Machine-learning estimates, not calculations

According to ML-predicted r2SCAN+rVV10, the ilmenite-type ZnTiO3(0001)/Os(0001) interface (remark: this method failed a lab check: a work of adhesion's change between two substrates) has a work of separation of 1.29 J/m².
At the ML-predicted r2SCAN+rVV10 level, cubic GaSb(110) grown on rhombohedral TlBiTe2(01-12) shows a work of separation of 0.42 J/m².
At the ML-predicted r2SCAN+rVV10 level, the TaN-ended ε-Fe2N-type Ta2N(10−11)/Co(0001) interface (remark: this method has passed no lab check, and failed one on pairs that react) shows a work of separation of 3.18 J/m².
At the ML-predicted r2SCAN+rVV10 level, cubic InAs(100) grown on tetragonal BiOF(001) shows a work of separation of 0.43 J/m².
According to ML-predicted r2SCAN+rVV10, the β-NaFeO2-type MgSiN2(100)/Ir(111) interface (remark: this method failed its lab check) has a work of separation of 2.51 J/m².
At the ML-predicted r2SCAN+rVV10 level, cubic ThN(110) grown on cubic YIr2(111) shows a work of separation of 2.76 J/m².
At the ML-predicted r2SCAN+rVV10 level, hexagonal MoP(10-10) grown on cubic CaSe(100) (remark: this method failed a lab check: work of separation) shows a work of separation of 0.67 J/m².
At the ML-predicted r2SCAN+rVV10 level, cubic ScAl3(100) grown on tetragonal TiAl3(001) shows a work of separation of 3.03 J/m².
At the ML-predicted r2SCAN+rVV10 level, rhombohedral LiPb(11-20) grown on TiSi2(010) (Fddd) shows a work of separation of 1.33 J/m².
At the ML-predicted r2SCAN+rVV10 level, Pm-3m ZrRu(111) on I4/mmm MoSi2(001) shows a work of separation of 4.71 J/m².
At the ML-predicted r2SCAN+rVV10 level, P63/mcm Sc5Ge3(10-11) on Pnma SrHfO3(001) (remark: this method failed a lab check: work of separation) shows a work of separation of 1.78 J/m².
At the ML-predicted r2SCAN+rVV10 level, AgMg(110) on LiYF4(112) (scheelite structure) (remark: this method failed a lab check: a work of adhesion's change between two substrates) shows a work of separation of 0.52 J/m².
At the ML-predicted r2SCAN+rVV10 level, tetragonal MnPd(110) grown on rhombohedral MoB2(10-14) shows a work of separation of 3.27 J/m².
According to ML-predicted r2SCAN+rVV10, α-Ti3SiC2(10-12) grown on cubic SrS(100) (remark: this method failed a lab check: work of separation) has a work of separation of 0.65 J/m².
According to ML-predicted r2SCAN+rVV10, hexagonal YGa2(0001) grown on orthorhombic Cu2GeTe3(101) has a work of separation of 2.4 J/m².
According to ML-predicted r2SCAN+rVV10, the wolframite-type MgWO4(010)/Ba(110) interface (remark: this method failed a lab check: a work of adhesion's change between two substrates) has a work of separation of 1.07 J/m².
At the ML-predicted r2SCAN+rVV10 level, cubic ZrRu(100) grown on cubic TiIr3(100) shows a work of separation of 5.36 J/m².
According to ML-predicted r2SCAN+rVV10, hexagonal Pd2Ge(10-10) grown on rhombohedral NaRhO2(10-14) (remark: this method failed a lab check: work of separation) has a work of separation of 1.62 J/m².
According to ML-predicted r2SCAN+rVV10, Cmcm YGe(001) on P63/mmc Ti2GaC(0001) has a work of separation of 2.91 J/m².
According to ML-predicted r2SCAN+rVV10, rhombohedral Ti5Al2C3(0001) grown on CsCl-type YAg(111) has a work of separation of 3.01 J/m².
According to ML-predicted r2SCAN+rVV10, face-centered cubic Au(111) grown on tetragonal CuGaSe2(103) (remark: this method failed a lab check: work of separation) has a work of separation of 1.01 J/m².
At the ML-predicted r2SCAN+rVV10 level, P-421c Pd4Se(100) on Fd-3m CoAl2O4(110) (remark: this method failed a lab check: work of separation) shows a work of separation of 1.62 J/m².
According to ML-predicted r2SCAN+rVV10, rhombohedral MoS2(0001) grown on orthorhombic BeSiN2(100) has a work of separation of 0.44 J/m².
At the ML-predicted r2SCAN+rVV10 level, Pm-3m Sc3InN(111) on Fm-3m PaN(111) shows a work of separation of 3.64 J/m².
According to ML-predicted r2SCAN+rVV10, P63/mmc Re(10-10) on C2/m Ni3Sn4(001) has a work of separation of 3.62 J/m².
At the ML-predicted r2SCAN+rVV10 level, Pnma TiB(101) on Fm-3m VH2(111) shows a work of separation of 3.44 J/m².
At the ML-predicted r2SCAN+rVV10 level, rhombohedral Sr2NBr(10-14) grown on half-Heusler LiAlSi(110) shows a work of separation of 0.89 J/m².
According to ML-predicted r2SCAN+rVV10, cubic K2Se(111) grown on orthorhombic PbO(100) has a work of separation of 0.3 J/m².
According to ML-predicted r2SCAN+rVV10, cubic ScPt3(110) grown on cubic BaSnO3(100) (remark: this method failed a lab check: work of separation) has a work of separation of 2.36 J/m².
According to ML-predicted r2SCAN+rVV10, hexagonal MgB2(10-11) grown on tetragonal CoGa3(111) has a work of separation of 1.95 J/m².
According to ML-predicted r2SCAN+rVV10, cubic ScB12(110) grown on cubic Cu3TaS4(110) (remark: this method failed a lab check: work of separation) has a work of separation of 1.73 J/m².
At the ML-predicted r2SCAN+rVV10 level, the α-MoB-type WB(110)/Ru(0001) interface (remark: this method has passed no lab check, and failed one on pairs that react) shows a work of separation of 4.72 J/m².